Estimates, from a fitted model

# ML-estimated Young's modulus E [GPa]; ML-estimated T_m [K]
Hf0.95Ti0.05C0.97: 443, 3949
intermetallic Pt6AgCr2: 223, 1707
Ti0.5238Co0.0162Ta0.38V0.08C: 493, 3115
titanium niobium carbide (Ti0.7Nb0.3C): 494, 3212
titanium molybdenum carbide (Ti0.49Mo0.51C): 498, 2897
hafnium titanium carbide (Hf0.2Ti0.8C) [Fm-3m]: 442, 3373
Ti4.902Zr0.05Si2.8Al0.248 [P63/mcm]: 232, 2236
ScS2: 98, 1571